| compound | space group | functional | ε$_2$^inter(2 eV) |
|---|---|---|---|
| BaPd$_2$SnTi | #129 | ML-r2SCAN | 15.2 |
| La2Cu2In | Cmmm | ML-r2SCAN | 15.9 |
| Al$_4$P$_2$V$_3$ | #12 | ML-r2SCAN | 20.1 |
| B$_4$CuSc | #55 | ML-r2SCAN | 11.5 |